Estimated by a model fitted to DFT

| crystal | method | remark | result |
|---|---|---|---|
| Zr(0001) on Sb2O3(100) (valentinite structure) | surrogate r2SCAN+rVV10 | this method failed a lab check: a work of adhesion's change between two substrates | work of interfacial separation per unit area 1.36 J/m^2 |
| hexagonal Ti₅Si₃(101̄0)/hexagonal ZrB₂(101̄1) junction | surrogate r2SCAN+rVV10 | - | interface separation energy 4.1 J/m^2 |
| TaN(101̄0) [P6̄m2]/hexagonal C(0001) junction | surrogate r2SCAN+rVV10 | - | interface separation energy 0.49 J/m^2 |
| Pm-3m ScPt(111) on P21/c MoO2(10-1) | surrogate r2SCAN+rVV10 | - | interface separation energy 2.37 J/m^2 |
| hexagonal CuAlO₂(101̄0)/tetragonal Sr₂TiO₄(001) junction | surrogate r2SCAN+rVV10 | - | interface separation energy 0.61 J/m^2 |
| Fd-3m PrPt2(110) on I-42d CuInS2(110) | surrogate r2SCAN+rVV10 | this method failed a lab check: work of separation | interface separation energy 1.91 J/m^2 |
| cubic ScNi₂(111)/cubic CdSe(111)A junction | surrogate r2SCAN+rVV10 | this method failed a lab check: work of separation | interface separation energy 2.2 J/m^2 |
| orthorhombic LaRh(001)/tetragonal BaTiO₃(110) junction | surrogate r2SCAN+rVV10 | this method failed a lab check: work of separation | interface separation energy 1.79 J/m^2 |